{"formula": "Co3Cr(PO4)4", "sg": "Pm", "xc": "ML-r2SCAN+U", "valence-band hole effective mass [m₀]": 6}
{"formula": "orthorhombic BiFSr2", "sg": "Cmce, No. 64", "xc": "ML-r2SCAN+rVV10", "valence-band hole effective mass [m₀]": 0.4}
{"formula": "Na4LiCl5", "sg": "C2/m", "xc": "ML-r2SCAN+rVV10, without spin-orbit coupling, averaged at 300 K", "average effective mass of holes [m₀]": 3.2}
{"formula": "triclinic Cl6EuSe4", "sg": "P-1, No. 2", "xc": "ML-r2SCAN+rVV10", "valence-band hole effective mass [m₀]": 14}
{"formula": "triclinic Al2Cd3Fe5O15Y", "sg": "P1, No. 1", "xc": "ML-r2SCAN", "valence-band hole effective mass [m₀]": 3.0}
{"formula": "monoclinic Li2O6PtSe2", "sg": "C2/m, No. 12", "xc": "ML-r2SCAN", "valence-band hole effective mass [m₀]": 4}
{"formula": "triclinic As6Ga4Mn3O24", "sg": "P-1, No. 2", "xc": "ML-r2SCAN+U", "valence-band hole effective mass [m₀]": 22}
{"formula": "rhombohedral As2BiRb3S8", "sg": "R3, No. 146", "xc": "ML-r2SCAN+rVV10", "valence-band hole effective mass [m₀]": 2.3}